* amorphous Ge53Si22Zn18Zr7 oxide: ML-r²SCAN with HSE06's shift (remark: a learned potential made the glass; this method failed a lab check) predicted Tauc band gap 4.65 eV